In place of calculations or measurements, all entries below give a machine-learned model's estimate of what the named method would yield. Some random noise has been added.

In this work, the work of separation for Al3Sc(111) on TaN(001) (rock salt structure) with N at an areal density of 11.8 nm^-2 where the two meet (remark: this method has passed no lab check, and failed one on pairs that react) at the ML-predicted r²SCAN+rVV10 level is 2.4 J/m2.
In ML-predicted DFT-r2SCAN, the segregation energy (energy change on moving the dopant from inside the semiconductor to its most stable interface site) associated with the WGe2/Si(111) interface with Cr at an interstitial site (remark: an idealized interface) is -1.4 eV.
The interface segregation energy (lowest-energy interface site minus semiconductor bulk site) that ML-predicted DFT-r2SCAN assigns to Ga on a host lattice site located at the Ge(001)/a-Ti0.8Zr0.2O2 boundary (remark: an idealized interface; a learned potential made the glass) is about -0.4 eV.
Our ML-predicted DFT-HSE06 estimate of the trapping energy (energy released when the neutral cluster binds one more neutral interstitial) for an interstitial Nb atom attached to the vacancy-dopant cluster SeV in diamond-cubic germanium is 2.5 eV.
If you need the dopant segregation energy (best interface site relative to the semiconductor interior, negative if the interface is preferred) for the AuZn (relaxed from COD 1510322)/Ge(001) heterointerface hosting P on a host lattice site (remark: an idealized interface), ML-predicted DFT-r2SCAN gives -1.0 eV.
For Ni(001) on HfO2(101) (tetragonal zirconia structure) with 4.5e14 atoms/cm² of Cl between them (remark: not checked against measurements), the interfacial work of separation (both surfaces relaxed, impurity retained by the one that binds it more strongly) expected from ML-predicted DFT-r2SCAN is about 0.0 J/m2.
The ML-predicted DFT-HSE06 data give the binding energy (positive if they attract) (between neutral defects) for Sc at an interstitial site paired with substitutional Sn (Scᵢ–Sn_{Si}) in Si-I as 0.42 eV.
[ML-predicted DFT-HSE06] The binding energy (> 0 is attractive) for neutral defects for the Na-Re pair (Na_Ge–Re_Ge) in zinc-blende Si0.5Ge0.5 (No. 216, long-range-ordered alloy) is about 1.1 eV.
In the ML-predicted r²SCAN+rVV10 description of the Rh(111)/LiGaO2(010) (β-NaFeO2 structure) boundary decorated with an amount of H equivalent to 0.46 ML (remark: this method failed a lab check: a work of adhesion's change between two substrates), the interfacial work of separation (both surfaces relaxed, impurity retained by the one that binds it more strongly) is about 1.43 J/m2.
The capture energy (drop in energy on adding one neutral interstitial to the neutral cluster) that ML-predicted DFT-HSE06 assigns to the complex formed when one Zr atom in an interstitial position joins a vacancy with four Be on neighbouring lattice sites in diamond cubic Si (Fd-3m) is about 2.4 eV.
Modelling the Cu3Au(111)/CaF2(111) (fluorite structure) interface after the addition of 11.2 S atoms per square nanometre (remark: not checked against measurements) with ML-predicted DFT-r2SCAN, one finds that the relaxed work of separation (cost per unit area of detaching the film, with the impurity on the more favourable face) is 0.1 J/m2.
The short answer is that the ML-predicted r²SCAN+rVV10 work of separation (relaxed separated slabs minus the joined interface, per unit area, with the impurity on its preferred side) for the interface between Bi(0001) and YOF(0001) (rhombohedral oxyfluoride structure) containing 1.57 ML of B (remark: this method failed a lab check: a work of adhesion's change between two substrates) is 0.5 J/m2.
When a substitutional H impurity at the O site neighboring a substitutional Bi impurity at the O site in α-quartz GeO$_{2}$ (P3$_{1}$21) is treated with ML-predicted DFT-HSE06, the pair binding energy (neutral defects, > 0 is attractive) is 0.5 eV.
For Pd(001) on CaO(001) (rock salt structure) with Al at 3.5 atoms per nm² trapped beneath the film (remark: not checked against measurements), we find the ML-predicted DFT-r2SCAN relaxed separation work to be about 1.58 J/m2.
Next is Pb(111) deposited over 0.62 ML of Mn on HfGeO4(112) (scheelite structure) (remark: this method failed a lab check: a work of adhesion's change between two substrates), where ML-predicted r²SCAN+rVV10 puts the interfacial work of separation (both surfaces relaxed, impurity retained by the one that binds it more strongly) at about 1.3 J/m2.
Q: What is the ML-predicted DFT-HSE06 total vacancy-dopant binding energy for a single As3NV defect in diamond-cubic Ge (Fd-3m) (remark: all defects neutral)? A: about 6.47 eV.
